Estimated by a model fitted to DFT

{"formula": "polar orthorhombic HfO₂", "sg": "Pca2₁", "case": "pair made of a substitutional Lu impurity at the Hf site and a substitutional Mg impurity at the Hf site", "xc": "estimated HSE", "binding energy (positive if they attract) (Lu_Hf(-1) + Mg_Hf(+1) → Lu_Hf–Mg_Hf(0)) [eV]": 0.85}
{"formula": "3C-SiC", "sg": "F-43m", "case": "Cl on C's site next to a vacancy of C", "xc": "surrogate HSE", "binding energy (positive if they attract) (Cl_C(+1) + v_C(0) → Cl_C–v_C(+1)) [eV]": 1.92}